{"compound": "Mg(BrO3)2·6H2O", "space_group": "P21/c", "method": "ML-r²SCAN+rVV10", "mean electron effective mass [m_e]": 3}
{"compound": "LiNi4Zn7", "space_group": "P4mm", "method": "ML-r²SCAN", "bulk modulus [GPa]": 120}